Crystal	Space group	Case	Method	Remark	Result
crystalline Zr3HfC4 on top of Al2O3, with 2 interfacial O atoms per nm²	-	-	ML-r²SCAN	a learned potential made the glass; this method failed a lab check	eWF 3.55 eV
CsBH4	P4_2/nmc	V(H)	ML-DD-RSH-CAM	further charges may be stable	(+1/0) CTL above the VBM 5.02 eV
amorphous Si65Ta35 oxynitride with 18% N	-	-	ML-HSE	a learned potential made the glass	estimated electronic band gap taking tail states into account 3.64 eV
non-crystalline Sr0.56Si0.31Y0.13O1.38	-	-	ML-r²SCAN	a learned potential made the glass	energy of formation -3.25 eV/atom
interface of AlAs with Si0.6875Ge0.1875Sn0.125 on GaAs(001)	-	-	ML-HSE06 with spin–orbit coupling	this method failed a lab check	CBO (second layer relative to the first layer) -0.20 eV
K2Mg2SbAs	Pmn2_1	-	ML-r²SCAN+rVV10	-	estimated band gap Eg 1.37 eV
AgTi(TeO4)2	C2/m	-	ML-r²SCAN+U	-	electron band mass 0.77 mₑ
Y2AlSiO5N	C2	-	ML-HSE	-	estimated band gap Eg 5.18 eV
Bi6TeO12	R-3	C on O's site, in the growth that favours it most	ML-r²SCAN+rVV10 with HSE06 band edges	further charges may be stable	defect formation energy with EF halfway between the VBM and CBM 6.31 eV
interface of InSb0.125As0.875 with Al0.6875Ga0.3125As0.1875Sb0.8125 on In0.25Al0.75Sb(001)	-	-	ML-HSE06 with spin–orbit coupling	this method failed a lab check	VBO (first layer relative to the second layer) -0.12 eV
Sb(0001) in contact with Y2O3(110)	-	-	ML-r²SCAN+rVV10	this method failed a lab check	interfacial cleavage energy 0.46 J m⁻²
MgAl4As4Se	R3m	-	ML-r²SCAN	-	direction-averaged phonon thermal conductivity of the isotopically pure crystal at room temperature from the Boltzmann transport equation with r2SCAN 35 W/mK
Mo2B/H-terminated diamond(111)	-	-	ML-r²SCAN with HSE06 band edges	this method failed a lab check	electron barrier height 4.56 eV
monolayer WSi2N4 on HfN(100)	-	-	ML-r²SCAN+rVV10 with HSE06 band edges	this method failed a lab check	electron barrier height -0.02 eV
Pt7Mn3	C2/m	(001)-oriented surface	ML-RPBE	-	DFT (RPBE) adsorption energy for N* 0.63 eV
amorphous Hf50Y42Si8 oxynitride with 26% N	-	-	ML-r²SCAN+rVV10	a learned potential made the glass	Young modulus 130 GPa
RuRh3In4	Im-3m	-	ML-r²SCAN	-	ħω_p (r²SCAN) 4.47 eV
NaScHfSe4	P2_1/m	-	ML-r²SCAN	-	optical dielectric constant 7.06
BaPtH6	R-3m	-	ML-r²SCAN	-	electron band mass 0.50 mₑ
P-3m1 Ac2O3(01-11) on F-43m InP(111)B	-	-	ML-r²SCAN+rVV10 with HSE06 band edges	-	VBO (film relative to the substrate) -1.66 eV
amorphous Hf56Ti39Sr5 oxide	-	-	ML-r²SCAN	a learned potential made the glass	εs 21.8
Nb2O5	C2/c	V(O) migration, ion charge: -2, path: the easiest	ML-HSE06 on a learned potential's paths	-	migration energy barrier 1.11 eV
YIrO3	Pbcm	-	ML-r²SCAN	-	modulus of elasticity in shear 71 GPa
BaYRh4	F-43m	-	ML-r²SCAN	-	formation enthalpy -0.44 eV/atom